{"compound": "junction between Ga0.75In0.25P and Ga0.125In0.875P, pseudomorphic on Ge(110)", "method": "ML-HSE06+SOC", "remark": "this method failed a lab check", "valence band offset E_v(In0.25Ga0.75P) − E_v(In0.875Ga0.125P) [eV]": -0.14}
{"compound": "junction between Ga0.125In0.875As and In0.5625Ga0.4375As0.8125Sb0.1875, pseudomorphic on InP(001)", "method": "ML-HSE06+SOC", "remark": "this method failed a lab check", "valence band offset E_v(In0.875Ga0.125As) − E_v(In0.5625Ga0.4375As0.8125Sb0.1875) [eV]": -0.16}
{"compound": "junction between InP and ZnTe0.6875S0.3125, pseudomorphic on InP(001)", "method": "ML-HSE06+SOC", "remark": "this method failed a lab check", "valence band offset E_v(InP) − E_v(ZnS0.3125Te0.6875) [eV]": -0.24}
{"compound": "junction between In0.625Ga0.375As0.125P0.875 and Mg0.9375Cd0.0625S, pseudomorphic on ZnSe(110)", "method": "ML-HSE06+SOC", "remark": "this method failed a lab check", "valence band offset E_v(In0.625Ga0.375As0.125P0.875) − E_v(Cd0.0625Mg0.9375S) [eV]": 2.16}
{"compound": "junction between In0.75Al0.1875Ga0.0625As and InP0.625As0.375, pseudomorphic on InP(001)", "method": "ML-HSE06+SOC", "remark": "this method failed a lab check", "valence band offset E_v(In0.75Al0.1875Ga0.0625As) − E_v(InAs0.375P0.625) [eV]": 0.17}
{"compound": "junction between CdTe0.8125Se0.1875 and MgTe, pseudomorphic on CdTe(001)", "method": "ML-HSE06+SOC", "remark": "this method failed a lab check", "valence band offset E_v(CdSe0.1875Te0.8125) − E_v(MgTe) [eV]": 0.61}
{"compound": "junction between Al0.5Ga0.5As0.875Sb0.125 and Al0.75Ga0.25As0.75Sb0.25, pseudomorphic on GaSb(110)", "method": "ML-HSE06+SOC", "remark": "this method failed a lab check", "valence band offset E_v(Al0.5Ga0.5As0.875Sb0.125) − E_v(Al0.75Ga0.25As0.75Sb0.25) [eV]": 0.06}
{"compound": "junction between CdTe0.125S0.875 and AlSb0.5As0.5, pseudomorphic on InP(001)", "method": "ML-HSE06+SOC", "remark": "this method failed a lab check", "valence band offset E_v(CdS0.875Te0.125) − E_v(AlAs0.5Sb0.5) [eV]": -1.05}
{"compound": "junction between In0.5625Ga0.4375P0.9375Sb0.0625 and Al0.125Ga0.875As0.9375Sb0.0625, pseudomorphic on In0.0125Al0.9875As(001)", "method": "ML-HSE06+SOC", "remark": "this method failed a lab check", "valence band offset E_v(In0.5625Ga0.4375P0.9375Sb0.0625) − E_v(Al0.125Ga0.875As0.9375Sb0.0625) [eV]": -0.25}
{"compound": "junction between In0.375Ga0.625As0.125Sb0.875 and In0.3125Al0.5625Ga0.125Sb, pseudomorphic on InP(001)", "method": "ML-HSE06+SOC", "remark": "this method failed a lab check", "valence band offset E_v(In0.375Ga0.625As0.125Sb0.875) − E_v(In0.3125Al0.5625Ga0.125Sb) [eV]": 0.18}
{"compound": "junction between InP0.5625As0.4375 and In0.1875Al0.8125As0.4375Sb0.5625, pseudomorphic on GaAs(001)", "method": "ML-HSE06+SOC", "remark": "this method failed a lab check", "valence band offset E_v(InAs0.4375P0.5625) − E_v(In0.1875Al0.8125As0.4375Sb0.5625) [eV]": -0.44}
{"compound": "junction between In0.375Al0.375Ga0.25As0.6875P0.3125 and In0.375Al0.625As0.5P0.5, pseudomorphic on GaAs(001)", "method": "ML-HSE06+SOC", "remark": "this method failed a lab check", "valence band offset E_v(In0.375Al0.375Ga0.25As0.6875P0.3125) − E_v(In0.375Al0.625As0.5P0.5) [eV]": 0.26}
{"compound": "junction between Ga0.75In0.25As and InP, pseudomorphic on GaAs0.6875Sb0.3125(001)", "method": "ML-HSE06+SOC", "remark": "this method failed a lab check", "valence band offset E_v(In0.25Ga0.75As) − E_v(InP) [eV]": 0.41}
{"compound": "junction between Hg0.375Cd0.625S0.0625Se0.9375 and Zn0.75Mg0.25Se0.1875Te0.8125, pseudomorphic on ZnTe(001)", "method": "ML-HSE06+SOC", "remark": "this method failed a lab check", "valence band offset E_v(Hg0.375Cd0.625S0.0625Se0.9375) − E_v(Zn0.75Mg0.25Se0.1875Te0.8125) [eV]": -0.30}
{"compound": "junction between Cd0.8125Hg0.1875S and InP0.625As0.375, pseudomorphic on ZnS0.375Te0.625(110)", "method": "ML-HSE06+SOC", "remark": "this method failed a lab check", "valence band offset E_v(Hg0.1875Cd0.8125S) − E_v(InAs0.375P0.625) [eV]": -1.05}
{"compound": "In0.1875Ga0.8125Sb/InAs0.8125Sb0.1875 on In0.1875Al0.8125As0.1875Sb0.8125(001)", "method": "ML-HSE06+SOC", "remark": "this method failed a lab check", "valence band offset E_v(In0.1875Ga0.8125Sb) − E_v(InAs0.8125Sb0.1875) [eV]": 0.43}